| Crystal | Functional | Remark | Effective work function [eV] |
|---|---|---|---|
| crystalline Pt₃ScN₄ gate electrode on a-HfO₂ | ML-DFT-r2SCAN | a learned potential made the glass; this method failed a lab check | 4.37 |
| crystalline Mo₃NbN₄ gate electrode on a-Al₂O₃ | ML-DFT-r2SCAN | a learned potential made the glass; this method failed a lab check | 3.59 |
| crystalline NbZrN₂ gate electrode on a-ZrO₂ | ML-DFT-r2SCAN | a learned potential made the glass; this method failed a lab check | 3.52 |
| largely disordered PtTi on amorphous Al2O3 with 2 O/nm² between them | ML-DFT-r2SCAN | a learned potential made the glass; this method failed a lab check | 4.13 |
| Ni₃Ca gate electrode on a-HfO₂ | ML-DFT-r2SCAN | a learned potential made the glass; this method failed a lab check | 3.48 |
| AlRe gate electrode on a-Al₂O₃, with 7 O/nm² at the interface | ML-DFT-r2SCAN | a learned potential made the glass; this method failed a lab check | 4.28 |
| La3Ti on amorphous ZrO2 | ML-DFT-r2SCAN | a learned potential made the glass; this method failed a lab check | 3.58 |
| Pt₃Cr gate electrode on a-HfO₂ | ML-DFT-r2SCAN | a learned potential made the glass; this method failed a lab check | 4.80 |
| Hf₃Cr gate electrode on a-SiO₂ | ML-DFT-r2SCAN | a learned potential made the glass; this method failed a lab check | 3.64 |
| crystalline TaAlN₂ gate electrode on a-HfO₂, with 2 O/nm² at the interface | ML-DFT-r2SCAN | a learned potential made the glass; this method failed a lab check | 4.17 |
| crystalline MoTa gate electrode on a-HfO₂ | ML-DFT-r2SCAN | a learned potential made the glass; this method failed a lab check | 3.89 |
| Hf3Ba on amorphous SiO2 | ML-DFT-r2SCAN | a learned potential made the glass; this method failed a lab check | 2.82 |